Machine-learning estimates, not calculations

compound, method, remark, work of separation [J/m²]
Pm-3m HoHg(100) on I41/a BaMoO4(001), ML-estimated r2SCAN+rVV10, this method failed a lab check: work of separation, 1.97